Surrogate-model predictions for known or invented materials (not simulated directly)

When the PtTe–1L-BiOBr interface is calculated with ML-r2SCAN+rVV10, the unrelaxed work of separation W_sep is 0.24 J/m². We ran ML-r2SCAN+rVV10 on monolayer SnS2 on ZrTe2 and found that its unrelaxed work of separation W_sep is 0.22 J/m².